# Learned estimates of DFT results for known or invented materials (not calculations)

La₃Cu₃P₄ [I4̄3d]; ML-r2SCAN; static dielectric constant: 28.2
Te₄H₁₆Pd₃C₁₂S₄N₉ [C2/c]; ML-r2SCAN+rVV10; bulk modulus: 15.4 GPa
MnCoPt₂ [Imma]; ML-r2SCAN; plasma frequency: 4.79 eV
niobium(III) oxide [P4/m]; ML-r2SCAN+U; mean linear thermal expansion at 300 K: 4.3 ppm/K